However they are worded, all statements below give machine-learned estimates of the named method's results, not calculations or measurements. Some random noise has been added.

Going by surrogate DFT (r2SCAN), the segregation energy for the Ir/SiGe(110) heterointerface hosting the manganese interstitial (remark: an idealized interface) should be -1.88 eV.
In the case of the amorphous Ta0.9Nb0.1O2.5/Si(100) interface with an interstitial silver atom (remark: an idealized interface; a learned potential made the glass), the energy of segregation (dopant at the optimal interface site minus dopant in the semiconductor) from surrogate DFT (r2SCAN) is -0.80 eV.
The surrogate DFT (r2SCAN) prediction for the segregation energy (final minus initial energy as the dopant leaves the semiconductor interior for the best interface site) of an interface between Yb and Si(100) containing an extra aluminum atom between lattice sites (remark: an idealized interface) is -2.5 eV.
The dopant segregation energy that surrogate DFT (r2SCAN) assigns to a single vanadium interstitial at the junction of YCu5 and Si(100) (remark: an idealized interface) is -1.7 eV.
In surrogate DFT (r2SCAN), the segregation energy associated with VCoSi on Si(111) with an interstitial gold atom at the interface (remark: an idealized interface) is -2.2 eV.
Here the dopant segregation energy for the Hf5Si3/Ge(100) interface with one silicon atom in place of a host Ge atom (remark: an idealized interface) is given by surrogate DFT (r2SCAN) as 0.13 eV.
The surrogate DFT (r2SCAN) prediction for the interfacial dopant segregation energy of an extra tantalum atom between lattice sites located at the Si(110)/Au boundary (remark: an idealized interface) is about -2.5 eV.
The surrogate DFT (r2SCAN) interface segregation energy for a single boron interstitial at an interface site in the Mo2C/SiGe(100) stack (remark: an idealized interface) is -3.6 eV.
In the surrogate DFT (r2SCAN) description of interstitial vanadium sitting between the Re film and the SiGe(100) surface (remark: an idealized interface), the segregation energy (best interface site versus semiconductor bulk, negative values favour pile-up) is -2.4 eV.
Question: For zirconium at an interstitial site in the interfacial region of Zr5Si3/Ge(110) (remark: an idealized interface), what is the minimum segregation energy (interface minus semiconductor interior, at the most favourable site) in surrogate DFT (r2SCAN)? Answer: -2.6 eV.
The entry for the RhSi/Si(110) heterointerface hosting tellurium substituting for Si (remark: an idealized interface) records the surrogate DFT (r2SCAN) segregation energy as -2.0 eV.
Within surrogate DFT (r2SCAN), the dopant segregation energy for the aluminum-on-Ge substitution at the boundary between Ge(110) and a film of RhTe2 (relaxed from COD 1538719) (remark: an idealized interface) comes to -0.4 eV.
According to surrogate DFT (r2SCAN), the interfacial dopant segregation energy for the YGe (CrB type)/Si(100) heterointerface hosting zinc at a site normally held by Si (remark: an idealized interface) equals -1.6 eV.
